Surrogate-model predictions

| Compound | Functional | Remark | Ideal work of separation [J/m2] |
|---|---|---|---|
| NbN(100) [Fm-3m] grown on Gd₂BiO₂(001) [I4/mmm] | surrogate r²SCAN+rVV10 | - | 2.04 |
| C2/c Nb2O5(111) on P42/mnm SnO2(110) | surrogate r²SCAN+rVV10 | - | 0.95 |
| YGe₃(010) [Cmcm] grown on RbDyS₂(10-11) [R-3m] | surrogate r²SCAN+rVV10 | this method failed a lab check: work of separation | 1.17 |
| HfMo₂(100) [Fd-3m] grown on V₃Si(100) [Pm-3n] | surrogate r²SCAN+rVV10 | - | 5.13 |
| Fe₃Al(100) [Fm-3m] grown on Li(111) [Im-3m] | surrogate r²SCAN+rVV10 | - | 1.93 |
| ScPt₃(110) [Pm-3m] grown on YP(100) [Fm-3m] | surrogate r²SCAN+rVV10 | - | 2.75 |
| NiAl(111) [Pm-3m] grown on PbS(100) [Fm-3m] | surrogate r²SCAN+rVV10 | this method failed a lab check: work of separation | 1.56 |
| Cu₃Au(111) [Pm-3m] grown on CoPt(100) [P4/mmm] | surrogate r²SCAN+rVV10 | - | 3.19 |
| NbC(100) [Fm-3m] grown on InAs(100) [F-43m] | surrogate r²SCAN+rVV10 | this method failed a lab check: work of separation | 1.07 |
| Pm-3m CoGa(110) on Cc Cu2SnS3(010) | surrogate r²SCAN+rVV10 | this method failed a lab check: work of separation | 1.28 |
| I-42d CuAlSe2(110) on Fd-3m MgSc2S4(110) | surrogate r²SCAN+rVV10 | - | 0.69 |
| Bi₄Se₃(0001) [R-3m] grown on YPt₂(111) [Fd-3m] | surrogate r²SCAN+rVV10 | - | 2.48 |